Estimates, from a fitted model

The ML-estimated forbidden gap shown by InAg1.75Sb5.75Se4.95S6.05 is 0.33 eV. The ML-estimated forbidden gap shown by Rb3Ta2Ag3Se8 is 2.1 eV. The ML-estimated forbidden gap shown by Sn0.91Al0.09O2 is 3.8 eV. The ML-estimated forbidden gap shown by H24Pd0.95Ni0.05N8Cl2 is 2.7 eV.